{"compound": "interface between Ru3Al and amorphous SiO2", "method": "ML-r²SCAN", "remark": "a learned potential made the glass", "rigid work of separation [J m⁻²]": 0.96}
{"compound": "amorphous Ti2Y2O7 on GaN", "method": "ML-r2SCAN with hybrid band edges", "remark": "a learned potential made the glass; this method failed a lab check", "conduction band offset (Ti2Y2O7 minus GaN) [eV]": 1.06}
{"compound": "PdSiS3", "space_group": "Cmc21", "method": "ML-r2SCAN+rVV10", "predicted energy gap [eV]": 1.10}
{"compound": "HfTe3(001) on a Cu(100) substrate, lattice match 2", "method": "ML-r2SCAN+rVV10", "remark": "this method failed a lab check", "separation work [J m⁻²]": 1.30}
{"compound": "BiPdPt2", "space_group": "P4/mmm", "method": "ML-r²SCAN", "shear modulus G [GPa]": 24.0}
{"compound": "junction between NaSbO3 and PbSnO3 (substrate: SrTiO3(001))", "method": "an ML model of a dielectric-dependent hybrid with spin–orbit coupling", "remark": "this method failed a lab check", "valence band offset of NaSbO3 with respect to PbSnO3 [eV]": -1.38}
{"compound": "Sb6HfO12", "space_group": "P1", "method": "ML-HSE", "predicted energy gap [eV]": 3.75}
{"compound": "La2ZnPtO6", "space_group": "P21/c", "method": "ML-r²SCAN", "clamped-ion dielectric permittivity ε(∞)": 5.79}